compound & symmetry & theory & high-frequency dielectric constant ε$_∞$ \\
\hline
CrTaO$_4$ & P2$_1$/c, no. 14 & ML-r²SCAN+U and HSE06 & 5.17 \\